These notes report only estimates from a machine-learned model of what the named methods would give, not calculations or measurements. Some random noise has been added.

The ML-estimated r2SCAN work of separation (relaxed separated slabs minus the joined interface, per unit area, with the impurity on its preferred side) for copper(111) on zirconium nitride (110) (rock salt structure) with 6.8 atoms of S per square nanometre trapped beneath the film (remark: not checked against measurements) is about 1.4 J/m².
For the relaxed work of separation for Ti-terminated pentatitanium trisilicide (0001) (Mn5Si3 structure) coated with tin(100), with a sheet density of 3.5e14 F atoms per cm² at the boundary (remark: not checked against measurements), the ML-estimated r2SCAN value is 1.2 J/m².
The relaxed work of separation (impurity left on the energetically preferred surface) for a film of gold(111) on cobalt monosilicide (110) (FeSi structure) with 2.5e14 N atoms per square centimetre at the interface (remark: this method has passed no lab check, and failed one on pairs that react), according to ML-estimated r²SCAN+rVV10, is 2.0 J/m².
Estimated impurity-modified work of separation for an overlayer of calcium(111) on N-terminated ditantalum nitride (11-21) (ε-Fe2N structure) with F at 9.8 atoms per nm² at the buried interface (remark: not checked against measurements) (ML-estimated r2SCAN): about 1.36 J/m².
Turning to chromium(110) deposited over 1.1e15 Mn atoms per square centimetre on Ta-terminated tantalum nitride (0001) (tungsten carbide structure) (remark: not checked against measurements), the ML-estimated r2SCAN relaxed work of separation (impurity left on the energetically preferred surface) amounts to about 5.26 J/m².
According to ML-estimated r²SCAN+rVV10, the film-substrate work of separation (including relaxation, with the impurity remaining on the surface where it is more stable) for palladium(001) on titanium nitride (001) (rock salt structure) with 5.6 atoms of B per square nanometre between them (remark: this method has passed no lab check, and failed one on pairs that react) equals 2.1 J/m².
In ML-estimated r2SCAN, the relaxed adhesion energy (work per area to split the interface, minimized over which surface keeps the impurity) associated with cadmium(0001) in contact with Al-terminated Ti2AlN(0001) (211 MAX structure) across an interface containing B at a dose of 9.3e14 cm^-2 (remark: not checked against measurements) is about 0.1 J/m².
The ML-estimated r2SCAN data give the work of adhesion (energy per area to part the interface into relaxed surfaces, leaving the impurity where the energy is lower) for the chromium(110)/disilicon dinitride oxide (010) (sinoite structure) stack with 1.2e15 atoms/cm² of N between the layers (remark: not checked against measurements) as 1.02 J/m².
The predicted relaxed adhesion energy (work per area to split the interface, minimized over which surface keeps the impurity) for indium(101) bonded to scandium phosphate (100) (zircon structure) with an amount of F equivalent to 1.00 ML in between (remark: this method failed a lab check: a work of adhesion's change between two substrates), using ML-estimated r²SCAN+rVV10, is about 1.0 J/m².
The table lists the ML-estimated r²SCAN+rVV10 work of separation (relaxed separated slabs minus the joined interface, per unit area, with the impurity on its preferred side) for the silver(001)/indium oxide (0001) (corundum structure) boundary decorated with 11.5 Cl atoms per square nanometre (remark: this method failed a lab check: a work of adhesion's change between two substrates) as about 0.30 J/m².
The predicted interfacial work of separation (both surfaces relaxed, impurity retained by the one that binds it more strongly) for B-terminated tantalum diboride (0001) (aluminium diboride structure) coated with indium(101), with 5.4e14 Cr atoms per square centimetre at the boundary (remark: not checked against measurements), using ML-estimated r2SCAN, is about 1.7 J/m².
If you need the relaxed work of separation (cost per unit area of detaching the film, with the impurity on the more favourable face) for the iridium(001)-on-TiO2-terminated barium titanate (001) (cubic perovskite structure) interface carrying an amount of H equivalent to 0.56 ML (remark: this method failed a lab check: a work of adhesion's change between two substrates), ML-estimated r²SCAN+rVV10 gives 0.9 J/m².
